Crystal & Method & Remark & Mass density [g/cm^3] \\
\hline
amorphous Si84Zr16 oxide & ML-r²SCAN+rVV10 & a learned potential made the glass & 2.62 \\